crystal & symmetry & system & functional & result \\
\hline
orthorhombic Cr4As & Fdd2, orthorhombic & (111) slab & ML-RPBE & oxygen adsorption energy calculated with the RPBE functional -1.68 eV \\
CsAl(NO4)F & P213 & - & ML-HSEsol & predicted band gap 6.04 eV \\
cubic CaNi2Sb & Fm-3m, cubic & - & ML-r²SCAN+rVV10 & bulk elastic modulus 95 GPa \\
monoclinic Ag2In2TeSe3 & C2, monoclinic & - & ML-HSE06 & predicted band gap 0.94 eV \\